Surrogate-model predictions for known or invented materials:

Crystal; Symmetry; System; Method; Energy of formation [eV]
Ba3Sb2O7; I4/mmm; neutral O monovacancy, under oxygen-rich conditions; ML-r2SCAN; 3.11
RhPdCoV; P-3m1; neutral Co monovacancy, under cobalt-rich conditions; ML-r2SCAN; 1.61
Fe10Cu2Te10Pd3; I-42d; neutral Fe monovacancy, under iron-rich conditions; ML-r2SCAN; 0.05
GaInMgS4; I-4; neutral Ga monovacancy, under gallium-rich conditions; ML-r2SCAN+rVV10; 5.23
BiAl2Mg2Sr; P-1; neutral Mg monovacancy, under magnesium-rich conditions; ML-r2SCAN; 0.65
InCdSbS; R3m; neutral Sb monovacancy, under antimony-rich conditions; ML-r2SCAN; 1.99
Y4Ir5Mn7; P-43m; neutral Mn monovacancy, under manganese-rich conditions; ML-r2SCAN; 0.98
BiNd3O7; P-1; neutral Bi monovacancy, under bismuth-rich conditions; ML-r2SCAN; 8.11